Surrogate-model predictions for materials that may not exist

## a-Hf0.74Y0.19Al0.07O1.87
ML-r²SCAN+rVV10 results
remark: a learned potential made the glass
Young's modulus: 143 GPa

## amorphous Hf43Nb23Ta21Al13 oxide
ML-r²SCAN+rVV10 results
remark: a learned potential made the glass
Young's modulus: 114 GPa

## amorphous Si58Zr30Ti12 oxide
ML-r²SCAN+rVV10 results
remark: a learned potential made the glass
Young's modulus: 76 GPa

## a-Al0.58Ge0.18Mg0.15Si0.09O1.56
ML-r²SCAN+rVV10 results
remark: a learned potential made the glass
Young's modulus: 124 GPa

## amorphous C66B26Si8 oxide
ML-r²SCAN+rVV10 results
remark: a learned potential made the glass
Young's modulus: 34.5 GPa

## a-Ge0.21Si0.05Te0.74
ML-r²SCAN+rVV10 results
remark: a learned potential made the glass
Young's modulus: 19.4 GPa

## a-Si–B–C–N (45 at.% Si, 17 at.% B, 8 at.% C and 30 at.% N, 2.808 g/cm3)
ML-r²SCAN+rVV10 results
remark: a learned potential made the glass
Young's modulus: 220 GPa

## a-Hf0.46Si0.32Ta0.22O2.11
ML-r²SCAN+rVV10 results
remark: a learned potential made the glass
Young's modulus: 97 GPa

## a-Ti0.59B0.41
ML-r2SCAN results
remark: a learned potential made the glass; the modulus is about 15% above a fully relaxed glass's
Young's modulus: 193 GPa

## amorphous Sb50In16S34
ML-r²SCAN+rVV10 results
remark: a learned potential made the glass
Young's modulus: 33.7 GPa

## a-Zn0.44In0.37Sn0.19O1.38
ML-r²SCAN+rVV10 results
remark: a learned potential made the glass
Young's modulus: 107 GPa

## amorphous Zn22Si41Ag9Se28
ML-r²SCAN+rVV10 results
remark: a learned potential made the glass
Young's modulus: 65 GPa